Values estimated by a neural network for materials that may not exist (not first-principles results)

- MoOs3 (10-13) surface [P6_3/mmc, hexagonal]: ML-r2SCAN+rVV10 work function 4.9 eV
- Ce2Y2AlSi3 [Imm2], (001) surface: ML-PBEsol surface energy γ 1.1 J m⁻²
- Sc6MgN2 [P-3m1], Mg and Sc on each other's sites, charge: 0: ML-r²SCAN ΔE for site exchange of a nearby atom pair 0.8 eV
- LuSI [P4/nmm, tetragonal]: ML-r2SCAN+rVV10 hole effective mass mp* 0.7 m_0
- Y6Sc2FeCo3Sn4 [Imm2, orthorhombic]: ML-r²SCAN G 42 GPa
- wurtzstannite CZTS, Mg atom occupying a Cu lattice site: ML-HSE06 (remark: further charges may be stable) trap level Et − Ev (0/+) 1.2 eV
- Ta(110) on TaN-ended TaN(11−21) (ε-TaN structure): ML-r2SCAN+rVV10 (remark: this method failed a lab check) separation work 4.0 J m⁻²
- Pt2Al3 [Fm-3]: ML-r²SCAN heat of formation -1.0 eV atom⁻¹
- MgMnGe2O6 [P-3m1, trigonal]: ML-r2SCAN+U hole effective mass mp* 9 m_0
- bismuth [R-3m, rhombohedral], dilute solid solution of ruthenium: ML-r2SCAN+rVV10 enthalpy of solution from the pure element 2.4 eV
- amorphous Y0.8Ta0.2O1.7 on Si3Ge: ML-r2SCAN with hybrid band edges (remark: a learned potential made the glass; this method failed a lab check) conduction band lineup (Y0.8Ta0.2O1.7 measured from Si3Ge) 1.8 eV
- amorphous silicon lanthanum scandium oxynitride (La/(Si+La+Sc) = 0.24, Sc/(Si+La+Sc) = 0.15, N/(N+O) = 0.19): an ML model of a learned potential mass density 3.8 g/cc
- amorphous silicon zirconium oxynitride (Zr/(Si+Zr) = 0.28, N/(N+O) = 0.5): ML-r²SCAN (remark: a learned potential made the glass) low-frequency dielectric constant 11
- CdP2(100)/BaO2H2(10-1) stack: ML-r2SCAN+rVV10 (remark: this method failed a lab check) ideal work of separation (W_sep) 0.7 J m⁻²
- Ba4Ag3Al [Pmm2, orthorhombic]: ML-r²SCAN G 8 GPa
- Ca2ErF6 [Immm, orthorhombic]: ML-r²SCAN (remark: without LO-TO splitting) highest optical phonon frequency at Γ 414 cm^-1